Machine-learning estimates, not calculations

Within estimated r2SCAN+rVV10, Im-3m K(111) on P4/mmm CoPt(100) is found to have a work of separation of 1.8 J/m². a NiGe(101)/Ag₃AsS₄(010) stack was studied in estimated r2SCAN+rVV10 (remark: this method failed a lab check: work of separation), where its work of separation equals 1.5 J/m². a MnGa(001)/ZrC(100) stack was studied in estimated r2SCAN+rVV10, where its work of separation equals 2.7 J/m². a Nb₅B₆(010)/tetragonal MoO₂(100) stack was studied in estimated r2SCAN+rVV10, where its work of separation equals 3.3 J/m².